Rough figures, taken from calculations and perturbed at random

approximate HSE run on zincblende ZnSe, interstitial fluorine diffusion, 1- charge state finished: three-dimensional migration energy = 1.68 eV
approximate r²SCAN run on ZnTe [F-43m], In migration by the vacancy mechanism, zinc-blende, on Zn's site, paired with a vacancy of Zn, charge -1 finished: three-dimensional migration energy = 1.73 eV